Estimates, from a fitted model

# ML-estimated T_m [K]
monoclinic KCrP2S6 (P2/c) | 1023
Li5Te3 | 1261
BaGe2F10 | 700
MgAs6S10 | 682
Sr2KIO6 | 1749
zinc hydride | 417
lithium aluminum disulfide | 1498
CaSi3 | 1229
CdI2Br4 | 436
tetragonal CdMoSeO6 (P-421m) | 943
Na8NdO6 | 1379
Ce0.95Yb0.05Te1.85 | 1742
Y0.998Nd0.002 | 1793
Cu8SnO6 | 1317
tetragonal Y26Ru8In9 (P4/mbm) | 1302
Sn2BiSe2I3 | 720
Gd26Ni8C9 | 1385
GeSe5Y2 | 1438
AsB12 | 2133
Sr3WO5Cl2 | 1582
orthorhombic FeSiPt (Pnma) | 1371
tin carbide | 1450
CuH3CCl | 406
Gd2Rh | 1247
RuS1.55Se0.4 | 1818
Zn6Ag9As7 | 921
KF0.36Br0.64 | 972
Mg2Rh | 1199
TlCd5Cl11 | 771
Rb3ScI6 | 866
Cs2SeBr6 | 899
Mn3Bi2 | 1055